Estimates, from a fitted model

Columns: ML-estimated enthalpy of formation ΔH_f [eV/atom]; ML-estimated melting point [K]; ML-estimated volume per atom [Å³/atom]; ML-estimated coefficient of linear thermal expansion [10⁻⁶/K]; ML-estimated elastic modulus [GPa]
Mg₃H₁₀Te₃O₁₇ -1.5, 888, 9.20, 17, 101
Zr₄Sn₄N₆O₇ -1.9, 1911, 12.20, 6.8, 279
tetragonal NdPd₂O₄ (I4₁/a) -1.8, 1705, 12.50, 10, 157
Cs₂Se₂O₇ -1.3, 650, 20.2, 36, 20.6
Cs2RbAlH6 -0.34, 774, 20.4, 24, 27.0
tetragonal CoSbO₄ (P4₂/mnm) -1.5, 1689, 10.38, 5.9, 271
Bi2Te0.56Se2.44 -0.27, 958, 29.6, 15, 50
Sr₃SiO₆ -3.2, 2035, 14.15, 13, 114